Surrogate-model predictions

ML-predicted r2SCAN+rVV10 run on WC-type MoP (101̄1)/monoclinic HfS₃ (001) (remark: this method failed a lab check: work of separation) finished: work of separation W_sep = 1.24 J/m2
ML-predicted r2SCAN+rVV10 run on fcc Au (111)/hexagonal NbSi₂ (101̄0) finished: work of separation W_sep = 2.61 J/m2